Estimates, from a fitted model

# ML-estimated band gap E_g [electron-volts]; ML-estimated melting point [K]; ML-estimated Debye temperature θ_D [K]
Y₂CdTe₄ is 1.19, 1533, 170
SmTaO₂N is 1.67, 2441, 410
Cs₂CdSi₃Se₈ is 2.83, 974, 160
Y₀.₆Sm₀.₄Zn₂InTe₅ is 1.15, 1196, 190
CdTlVO4 is 2.86, 1151, 250
AgSb(PTe3)2 is 0.89, 703, 150
Ca₃Ho₆BSbS₁₂ is 2.18, 1731, 290
Ag₂Mo₃S₃O₁₆ is 2.74, 796, 290
Cs4PbCl5.1Br0.9 is 4.21, 850, 120
TlCd₀.₀₆Hg₂.₉₄As₂Cl₃ is 1.86, 629, 140
Ga₄Au₂Te₇ is 0.95, 1002, 190
Cs₉Y₂Pd₃Br₂₇ is 1.52, 799, 120
BaCu₂Sn₀.₅₆Ge₀.₄₄Se₄ is 1.62, 1135, 220
Ba₂.₉₄Sr₀.₀₆LaNb₃O₁₂ is 4.05, 1772, 380
Zn0.68Al0.32As0.7S0.3 is 1.81, 1484, 320
Ba₃Bi₂WS₉ is 1.46, 1299, 200
Na₄Cu₂Ge₄P₂O₁₇ is 3.29, 1204, 390
BaB1.88In0.12O4 [R3c] is 5.48, 1318, 300
Sr₈P₄H₂O is 1.64, 1484, 290
KAl0.52Ga0.48O2 is 5.44, 1710, 440
GaSb₀.₁₅As₀.₈₅ is 1.03, 1301, 330
GaSb₀.₁As₀.₉ is 1.13, 1328, 330
BaGeB₂O₆ is 5.46, 1481, 470
BaCsLaPd₃Se₉ is 1.08, 1173, 180
SrCoSO is 1.38, 1721, 310
GePdSe₃ is 1.59, 970, 180
Cs2Ho14PbS23 is 1.95, 1870, 250
tetragonal InAs₀.₁₆P₀.₈₄ [I-42d] is 1.19, 1247, 290
In₀.₈Ga₀.₂P is 1.62, 1295, 320
Se₀.₉₇Sc₀.₀₃O₂ is 4.33, 637, 240
KCa₂TiSi₂O₈F is 4.15, 1599, 530
RbZn₄Ga₅Se₁₂ is 2.42, 1285, 230